Estimates, from a fitted model

# ML-estimated direct gap [eV]; ML-estimated incompressibility [GPa]; ML-estimated atomic volume Ω [Å³]; ML-estimated band gap [electron volts]; ML-estimated melting point T_m [K]
NdNi2S4 is 1.07 90 17.48 0.70 1458
Cmce FeC0.16Si1.84 is 0.80 180 12.18 0.72 1563
Cs2Ge2Se5 is 2.13 13 34.2 2.11 827
Zn3SbN is 0.76 80 16.29 0.54 1061
InOI is 2.85 33 24.8 2.59 1173
Cd2CaO3 is 3.04 130 13.39 3.12 1788
CrSiSe3 is 1.80 42 22.0 1.13 1204
TaAl2O6 is 5.05 230 9.83 5.11 2091